# Machine-learning estimates for materials that may not exist

[ML-r2SCAN+rVV10 with HSE06 band edges] chalcopyrite-type CuPN2(101) covered by monoclinic ZrSe3(001): hole barrier from ZrSe3 into CuPN2 = 0.48 eV